Learned estimates of DFT results for materials that may not exist

According to ML-r²SCAN, Ca3Al2P4 [P2_1/c, #14] has a hole density-of-states effective mass of 0.7 m₀.

At the ML-r2SCAN+rVV10 level, Ca3Mn6Sb4S18 [Cc, #9] shows a hole density-of-states effective mass of 5 m₀.

At the ML-r2SCAN+rVV10 level, H28Pb12C9N6O8 [P-1, #2] shows a hole density-of-states effective mass of 3.1 m₀.

At the ML-r2SCAN+U level, Co2TiCuO6 [P21/m] shows a hole density-of-states effective mass of 7 m₀.

According to ML-r2SCAN+rVV10, BaSrAg2As2 [P-3m1, #164] has a hole density-of-states effective mass of 0.32 m₀.

At the ML-r2SCAN+rVV10 level, Tl2MgSe2 [R-3m, #166] shows a hole density-of-states effective mass of 0.5 m₀.

At the ML-r²SCAN level, MgMn2Te3 [Immm] shows a hole density-of-states effective mass of 1.0 m₀.

At the ML-r2SCAN+U level, LaCr3(BO3)4 [R32, #155] shows a hole density-of-states effective mass of 4 m₀.

According to ML-r²SCAN, CaEuH2Cl2 [P4mm, #99] has a hole density-of-states effective mass of 36 m₀.

According to ML-r²SCAN, CaSc2O4 [P-1, #2] has a hole density-of-states effective mass of 3.9 m₀.

According to ML-r2SCAN+rVV10, C14H20TaSi2 [P2_1, #4] has a hole density-of-states effective mass of 10 m₀.

At the ML-r2SCAN+rVV10 level, Ba3Te2S [I4/mmm] shows a hole density-of-states effective mass of 1.4 m₀.

According to ML-r²SCAN, VO(AsO4) [Cc, #9] has a hole density-of-states effective mass of 6 m₀.

At the ML-r2SCAN+rVV10 level, Rb2TlAs [P2_1/m, #11] shows a hole density-of-states effective mass of 4 m₀.

At the ML-r2SCAN+rVV10 level, La5PaTl2AgSe11 [C2/m, #12] shows a hole density-of-states effective mass of 16 m₀.

According to ML-r2SCAN+U, Zr3V3I2Cl2O16 [P4bm] has a hole density-of-states effective mass of 7 m₀.